Provenance: each value below was estimated by a machine-learned model emulating the named method, and none was calculated or measured. Some random noise has been added.

The predicted relaxed work of adhesion for the Cr(110)/TiN(110) (rock salt structure) boundary decorated with F at a coverage of 0.42 ML (remark: not checked against measurements), using estimated r2SCAN, is 0.6 J/m2.
The value we adopt for the estimated HSE06 binding energy (neutral pair relative to its separate neutral parts, positive if bound) of the Al-on-Ge substitution immediately neighbouring a single Bi atom replacing Si in SiGe, ordered as zinc blende (the real alloy is random) is 1.48 eV.
Within estimated r2SCAN, the energy of segregation (dopant at the optimal interface site minus dopant in the semiconductor) for P on the Si sublattice at the boundary between Si(001) and a film of amorphous Y0.6B0.4O1.5 (remark: an idealized interface; a learned potential made the glass) comes to -1.20 eV.
We consider Rh(111) on calcite-type CaCO3(10-14) with 6.2 Si atoms per square nanometre between them (remark: not checked against measurements), for which the estimated r2SCAN work of separation (relaxed separated slabs minus the joined interface, per unit area, with the impurity on its preferred side) is 0.2 J/m².
Estimated r2SCAN puts the dopant segregation energy (positive if the dopant prefers the semiconductor interior to every interface site) for substitutional In on the Si site at the interface of BeAu (relaxed from COD 1510595) on Si(111) (remark: an idealized interface) at -0.9 eV.
Result for an interface holding 1.50 ML of S between Ba(110) and rock salt-type TiC(110) (remark: this method has passed no lab check, and failed one on pairs that react), estimated r2SCAN+rVV10 level, work of separation (relaxed separated slabs minus the joined interface, per unit area, with the impurity on its preferred side): 1.4 J/m².
Note that the estimated r2SCAN relaxed work of separation (impurity left on the energetically preferred surface) for a layer of Sn(100) on a substrate of ZrO2(001) (tetragonal zirconia structure) with an amount of H equivalent to 0.75 ML sandwiched between them (remark: not checked against measurements) is about 0.1 J/m².
